Estimates for ideal, clean interfaces

estimated r²SCAN+rVV10 run on hexagonal Ru2B3(10-11)/hexagonal WSe2(0001) interface (remark: this method failed a lab check: work of separation) finished: W_sep = 0.95 J m-2
estimated r²SCAN+rVV10 run on tetragonal RbN3(001)/hexagonal GaS(0001) interface finished: W_sep = 0.16 J m-2
estimated r²SCAN+rVV10 run on P63/mmc Co(10-11) on I4/mcm Ta2Ni(110) finished: W_sep = 5.3 J m-2
estimated r²SCAN+rVV10 run on face-centered cubic Ni(100)/monoclinic Pt6Si5(001) interface finished: W_sep = 4.61 J m-2
estimated r²SCAN+rVV10 run on L12 ThRh3(100)/monoclinic As2Te3(100) interface (remark: this method failed a lab check: work of separation) finished: W_sep = 3.42 J m-2
estimated r²SCAN+rVV10 run on Co(0001) on Zr-ended Zr2SnC(0001) (211 MAX structure) (remark: this method has passed no lab check, and failed one on pairs that react) finished: W_sep = 4.59 J m-2
estimated r²SCAN+rVV10 run on CuAu(101)/TaN-terminated TaN(11−21) (ε-TaN type) interface (remark: this method has passed no lab check, and failed one on pairs that react) finished: W_sep = 2.55 J m-2
estimated r²SCAN+rVV10 run on hexagonal La10Si8O3(10-10)/tetragonal CdSnAs2(110) interface (remark: this method failed a lab check: work of separation) finished: W_sep = 1.39 J m-2
estimated r²SCAN+rVV10 run on tetragonal Sr4P2O(001)/hexagonal CdSe(10-10) interface finished: W_sep = 0.99 J m-2
estimated r²SCAN+rVV10 run on Fm-3m InTe(111) on P63/mmc Cd(0001) finished: W_sep = 0.77 J m-2
estimated r²SCAN+rVV10 run on Pm-3m ThTe(110) on I-42d CuGaSe2(110) (remark: this method failed a lab check: work of separation) finished: W_sep = 1.55 J m-2
estimated r²SCAN+rVV10 run on CoAl(110)/ZrO2(101) (tetragonal zirconia type) interface (remark: this method failed a lab check: a work of adhesion's change between two substrates) finished: W_sep = 1.3 J m-2
estimated r²SCAN+rVV10 run on Pm-3m ThTe(111) on Im-3m K(110) finished: W_sep = 0.62 J m-2
estimated r²SCAN+rVV10 run on P3121 GeO2(01-11) on Pm-3m Ca3SnO(110) finished: W_sep = 2.98 J m-2
estimated r²SCAN+rVV10 run on bct In(001)/hexagonal close-packed Os(0001) interface finished: W_sep = 2.88 J m-2
estimated r²SCAN+rVV10 run on monoclinic Ta2Te3(20-1)/tetragonal Mn2Au(103) interface finished: W_sep = 0.99 J m-2